Surrogate-model predictions

{"compound": "HfZrO4", "space_group": "Pc", "system": "S on O's site next to a vacancy of Zr, an ordered alloy", "method": "ML-estimated HSE06", "remark": "shallow levels aren't counted", "transition level above valence band (-2/-4) [eV]": 3.28}
{"compound": "4H-SiC", "space_group": "P63mc", "system": "In on Si's site next to interstitial N", "method": "ML-predicted HSE06", "remark": "shallow levels aren't counted", "transition level above valence band (+1/0) [eV]": 0.55}
{"compound": "monoclinic ZrO2", "space_group": "P21/c", "system": "Li–P complex (Li_Zr–P_O)", "method": "estimated HSE06", "remark": "shallow levels aren't counted", "transition level above valence band (+6/+4) [eV]": 0.99}
{"compound": "diamond (C)", "system": "Mn–Mn complex (Mn_i–Mn_i)", "method": "surrogate HSE06", "binding energy (positive if they attract) (Mn_i(+1) + Mn_i(+1) → Mn_i–Mn_i(+2)) [eV]": 1.16}
{"compound": "monoclinic HfO2", "space_group": "P21/c", "system": "B on Hf's site next to Ca on Hf's site", "method": "ML-estimated HSE06", "binding energy (positive if they attract) (B_Hf(-1) + Ca_Hf(0) → B_Hf–Ca_Hf(-1)) [eV]": 1.63}
{"compound": "InP", "system": "Cr–H complex (Cr_i–H_i)", "method": "ML-estimated HSE06", "binding energy (positive if they attract) (Cr_i(+2) + H_i(+1) → Cr_i–H_i(+3)) [eV]": -0.42}
{"compound": "zircon-type HfSiO4", "system": "La–Y complex (La_Hf–Y_Hf)", "method": "estimated HSE06", "remark": "shallow levels aren't counted", "transition level above valence band (0/-1) [eV]": 0.63}
{"compound": "h-BN", "space_group": "P63/mmc", "system": "N–Li complex (N_B–Li_i)", "method": "estimated HSE06", "binding energy (positive if they attract) (N_B(0) + Li_i(0) → N_B–Li_i(0)) [eV]": 2.69}
{"compound": "α-quartz SiO2", "space_group": "P3221", "system": "diffusion of the P_O-V_O complex, q = -1", "method": "surrogate r²SCAN", "migration barrier [eV]": 4.74}
{"compound": "θ-Al2O3", "space_group": "C2/m", "system": "interstitial N (N_i) diffusion, q = +3", "method": "surrogate HSE06", "migration barrier [eV]": 1.3}
{"compound": "diamond cubic Si", "space_group": "Fd-3m", "system": "Bi on Si's site next to vanadium (V, which isn't a vacancy) on Si's site", "method": "ML-HSE06", "binding energy (positive if they attract) (between neutral defects) [eV]": 1.05}
{"compound": "Ge", "system": "Cr–Zn complex (Cr_Ge–Zn_Ge)", "method": "surrogate HSE06", "remark": "shallow levels aren't counted", "transition level above valence band (0/-1) [eV]": 0.05}
{"compound": "cubic In2O3", "system": "Mo–Si complex (Mo_In–Si_In)", "method": "ML-estimated HSE06", "binding energy (positive if they attract) (Mo_In(+2) + Si_In(+1) → Mo_In–Si_In(+3)) [eV]": -0.1}
{"compound": "GaN", "system": "diffusion of the Zr_Ga-V_Ga complex, q = -2", "method": "estimated r²SCAN", "migration barrier [eV]": 2.37}
{"compound": "β-Ga2O3", "space_group": "C2/m", "system": "C–La complex (C_Ga–La_Ga)", "method": "ML-predicted HSE06", "remark": "shallow levels aren't counted", "transition level above valence band (+2/+1) [eV]": 0.65}
{"compound": "ZnO", "system": "N–Se complex (N_O–Se_O)", "method": "surrogate HSE06", "binding energy (positive if they attract) (between neutral defects) [eV]": 0.22}
{"compound": "rutile GeO2", "space_group": "P42/mnm", "system": "C–vacancy complex (C_O–V_O)", "method": "surrogate HSE06", "binding energy (positive if they attract) (C_O(0) + v_O(+2) → C_O–v_O(+2)) [eV]": 0.94}